Approximate values from a learned model for possibly hypothetical materials

According to ML-HSE06+SOC, the junction between gallium arsenide and silicon, pseudomorphic on GaAs(001) (remark: this method failed a lab check) has a VBO (GaAs − Si) of 0.1 eV.
At the ML-HSE06+SOC level, the junction between HgxMg1−xTe (x = 0.625) and ZnxCd1−xTe (x = 0.4375), pseudomorphic on CdTe(001) (remark: this method failed a lab check) shows a VBO (Hg0.625Mg0.375Te − Zn0.4375Cd0.5625Te) of 0.0 eV.
At the ML-HSE06+SOC level, the junction between InxGa1−xSb (x = 0.125) and AlxGa1−xSb (x = 0.625), pseudomorphic on Zn0.8125Mg0.1875Te(001) (remark: this method failed a lab check) shows a VBO (In0.125Ga0.875Sb − Al0.625Ga0.375Sb) of 0.3 eV.
According to ML-HSE06+SOC, the junction between InxGa1−xAs (x = 0.5) and Al0.25Ga0.75As0.625Sb0.375, pseudomorphic on InAs(001) (remark: this method failed a lab check) has a VBO (In0.5Ga0.5As − Al0.25Ga0.75As0.625Sb0.375) of -0.2 eV.
At the ML-HSE06+SOC level, the junction between ZnS1−xTex (x = 0.5) and AlxGa1−xAs (x = 0.75), pseudomorphic on GaAs(110) (remark: this method failed a lab check) shows a VBO (ZnS0.5Te0.5 − Al0.75Ga0.25As) of -0.1 eV.
At the ML-HSE06+SOC level, In0.125Ga0.875As0.4375P0.5625/Al0.5625Ga0.4375As on GaAs(001) (remark: this method failed a lab check) shows a VBO (In0.125Ga0.875As0.4375P0.5625 − Al0.5625Ga0.4375As) of 0.1 eV.
According to ML-HSE06+SOC, the junction between InxGa1−xAs (x = 0.8125) and ZnxMg1−xSe (x = 0.125), pseudomorphic on InAs(001) (remark: this method failed a lab check) has a VBO (In0.8125Ga0.1875As − Zn0.125Mg0.875Se) of 1.5 eV.
According to ML-HSE06+SOC, the junction between zinc oxide and In0.3125Al0.4375Ga0.25N, pseudomorphic on GaN(0001) (remark: this method failed a lab check) has a VBO (ZnO − In0.3125Al0.4375Ga0.25N) of 0.0 eV.
At the ML-HSE06+SOC level, In0.4375Ga0.5625As/In0.375Al0.625Sb on InP(110) (remark: this method failed a lab check) shows a VBO (In0.4375Ga0.5625As − In0.375Al0.625Sb) of -0.8 eV.
According to ML-HSE06+SOC, the junction between InxAl1−xP (x = 0.0625) and Al0.125Ga0.875As0.25P0.75, pseudomorphic on GaAs(001) (remark: this method failed a lab check) has a VBO (In0.0625Al0.9375P − Al0.125Ga0.875As0.25P0.75) of -0.6 eV.
At the ML-HSE06+SOC level, GaAs/In0.0625Al0.9375As0.875Sb0.125 on GaSb(001) (remark: this method failed a lab check) shows a VBO (GaAs − In0.0625Al0.9375As0.875Sb0.125) of 0.4 eV.
At the ML-HSE06+SOC level, the junction between Zn0.8125Cd0.1875S0.1875Se0.8125 and Al0.75Ga0.25As0.5625Sb0.4375, pseudomorphic on InP(001) (remark: this method failed a lab check) shows a VBO (Zn0.8125Cd0.1875S0.1875Se0.8125 − Al0.75Ga0.25As0.5625Sb0.4375) of -1.0 eV.
At the ML-HSE06+SOC level, In0.1875Al0.375Ga0.4375As/GaAs0.625Sb0.375 on GaAs(110) (remark: this method failed a lab check) shows a VBO (In0.1875Al0.375Ga0.4375As − GaAs0.625Sb0.375) of -0.7 eV.
According to ML-HSE06+SOC, the junction between InxGa1−xAs (x = 0.375) and zinc selenide, pseudomorphic on GaAs0.9375P0.0625(001) (remark: this method failed a lab check) has a VBO (In0.375Ga0.625As − ZnSe) of 1.1 eV.
According to ML-HSE06+SOC, In0.125Al0.1875Ga0.6875Sb/Zn0.875Cd0.125S0.125Te0.875 on InAs(001) (remark: this method failed a lab check) has a VBO (In0.125Al0.1875Ga0.6875Sb − Zn0.875Cd0.125S0.125Te0.875) of 0.8 eV.
According to ML-HSE06+SOC, the junction between Si1−xGex (x = 0.875) and InxAl1−xAs (x = 0.9375), pseudomorphic on MgS(001) (remark: this method failed a lab check) has a VBO (Si0.125Ge0.875 − In0.9375Al0.0625As) of 0.2 eV.
According to ML-HSE06+SOC, the junction between Hg0.4375Zn0.5625S0.625Se0.0625Te0.3125 and Al0.625Ga0.375As0.4375Sb0.5625, pseudomorphic on In0.5625Ga0.4375As(001) (remark: this method failed a lab check) has a VBO (Hg0.4375Zn0.5625S0.625Se0.0625Te0.3125 − Al0.625Ga0.375As0.4375Sb0.5625) of -0.6 eV.
At the ML-HSE06+SOC level, the junction between GaAs1−xSbx (x = 0.625) and In0.625Al0.1875Ga0.1875As, pseudomorphic on GaAs(110) (remark: this method failed a lab check) shows a VBO (GaAs0.375Sb0.625 − In0.625Al0.1875Ga0.1875As) of 0.6 eV.
At the ML-HSE06+SOC level, the junction between InxGa1−xAs (x = 0.25) and In0.875Al0.125As0.8125P0.1875, pseudomorphic on GaAs(001) (remark: this method failed a lab check) shows a VBO (In0.25Ga0.75As − In0.875Al0.125As0.8125P0.1875) of 0.0 eV.
At the ML-HSE06+SOC level, the junction between AlP1−xSbx (x = 0.6875) and Cd0.1875Mg0.8125S0.5625Se0.4375, pseudomorphic on InP(001) (remark: this method failed a lab check) shows a VBO (AlP0.3125Sb0.6875 − Cd0.1875Mg0.8125S0.5625Se0.4375) of 2.1 eV.
At the ML-HSE06+SOC level, the junction between gallium nitride and In0.1875Al0.125Ga0.6875N, pseudomorphic on ZnO(0001) (remark: this method failed a lab check) shows a VBO (GaN − In0.1875Al0.125Ga0.6875N) of -0.1 eV.
At the ML-HSE06+SOC level, the junction between indium arsenide and In0.6875Ga0.3125As0.5625P0.4375, pseudomorphic on Ge(110) (remark: this method failed a lab check) shows a VBO (InAs − In0.6875Ga0.3125As0.5625P0.4375) of 0.4 eV.
According to ML-HSE06+SOC, the junction between AlxGa1−xSb (x = 0.4375) and InxGa1−xAs (x = 0.75), pseudomorphic on AlP0.0625Sb0.9375(001) (remark: this method failed a lab check) has a VBO (Al0.4375Ga0.5625Sb − In0.75Ga0.25As) of 0.3 eV.
At the ML-HSE06+SOC level, the junction between AlAs1−xPx (x = 0.0625) and InxAl1−xAs (x = 0.3125), pseudomorphic on AlAs(001) (remark: this method failed a lab check) shows a VBO (AlAs0.9375P0.0625 − In0.3125Al0.6875As) of -0.3 eV.